Likewise, monoclinic SbNO (P2$_{1}$/c) possesses an ML-estimated direct gap E_g^d of 1.81 eV.

Likewise, SrHoCuS3 possesses an ML-estimated direct gap E_g^d of 3.14 eV.

Likewise, La$_{0.86}$Bi$_{1.14}$S$_{3}$ possesses an ML-estimated direct gap E_g^d of 1.43 eV.